# Predictions of a model fitted to DFT for materials that may not exist (not calculations)

SrScBS4 [P21/m, monoclinic]
functional: ML-r2SCAN+rVV10
formation energy from the elements: -1.68 eV/atom

Pd2Au3In2 [C2/m, monoclinic]
functional: ML-r2SCAN
formation energy from the elements: -0.32 eV/atom

TiSi2Cl4F8 [Fmm2]
functional: ML-r2SCAN+U+rVV10
formation energy from the elements: -2.78 eV/atom

Ti2TaPbP2 [P63/mmc, hexagonal]
functional: ML-r2SCAN
formation energy from the elements: -0.84 eV/atom